Learned estimates of DFT results for materials that may not exist (not simulated directly)

formula	space group	method	Drude plasma frequency [eV]
EuGa7Cu4Pt6Rh	Cmcm	ML-r²SCAN	3.63
TiNbIr	Cmcm, No. 63	ML-r²SCAN	4.29
Co4C2SbTe	P-6m2, No. 187	ML-r²SCAN	3.45
Ca3YZn3In9Rh4	I4/mmm	ML-r²SCAN	3.59